ML estimates for possibly hypothetical materials (not simulated directly)

Crystal; Symmetry; Method; Shear modulus [GPa]
Sc4Mn2TlVCr4S16; P2_1/m, #11; ML-r²SCAN+D4; 30.9
Hf5Ru4Ge; P4/mmm, #123; ML-r2SCAN meta-GGA; 89
Ca3Zr2Ge8Pd10; C2/m, #12; ML-r2SCAN meta-GGA; 45.2
Tl3B3S10; Pbam, #55; ML-r2SCAN meta-GGA; 9.2